Estimates, from a fitted model

For each compound: ML-estimated minimum direct gap [electron volts]; ML-estimated formation enthalpy [eV/atom]; ML-estimated Debye characteristic temperature [K]
Ge$_{0.81}$In$_{0.19}$O$_{2}$ 4.9, -1.94, 470
Ag$_{2}$SbI$_{5}$ 1.8, -0.31, 110
Tl$_{3}$B$_{6}$H$_{12}$S$_{4}$Br 4.2, -0.24, 194
Sr$_{0.02}$Hf$_{0.98}$N$_{1.33}$ 1.8, -1.80, 454
GaNa$_{3}$BaS$_{4}$ 3.8, -1.50, 268
W$_{2}$NbO$_{8}$ 3.4, -2.38, 337
Nb$_{4}$Li$_{2}$O$_{11}$ 3.8, -2.82, 480
P$_{1.96}$Ta$_{0.04}$Se$_{5}$ 1.6, -0.08, 159
SrTbAgTe3 1.5, -1.35, 181
Zn$_{0.8}$Fe$_{0.2}$Se 1.9, -0.76, 259
GaAlMn$_{3}$Cs$_{6}$S$_{9}$ 3.1, -1.39, 182
Cs$_{2}$AgBiCl$_{4.7}$I$_{1.3}$ 3.0, -1.39, 147
Cs$_{2.95}$Rb$_{0.05}$Hf$_{2}$P$_{5}$S$_{18}$ 3.0, -0.94, 193
La$_{0.82}$In$_{0.18}$As 0.72, -1.40, 256
Cs2Mg2Hg5Te8 1.1, -0.59, 122
SnSrTe$_{3}$ 0.8, -0.87, 159
Cs$_{2}$AgBiBr$_{2.1}$I$_{3.9}$ 2.2, -1.07, 123
InSeCl 3.1, -0.96, 168
HfGeS3 1.7, -1.20, 235
HfO3 5.3, -2.87, 427
SbFeH$_{9}$C$_{3}$Cl$_{3}$ 3.3, -0.29, 228
MoAgAsO$_{6}$ 2.9, -1.44, 298
ZrLi$_{2}$S$_{3}$ (C2/c) 2.6, -1.72, 362
Li$_{2}$TeI$_{6}$ 2.1, -0.70, 132
Nd0.96BaLa0.04GaO4 5.7, -3.10, 393
Cs$_{2}$AgAuBr$_{3.5}$I$_{2.5}$ 1.1, -0.96, 110
Au$_{2}$KCl$_{7}$ 2.6, -0.74, 127
Cd2Si 1.1, 0.02, 273